Machine-learning estimates for known or invented materials:

When La4Cr3GaSi4F8 in P-62m is calculated with ML-r2SCAN meta-GGA, the mean sound speed is 3.19 km/s.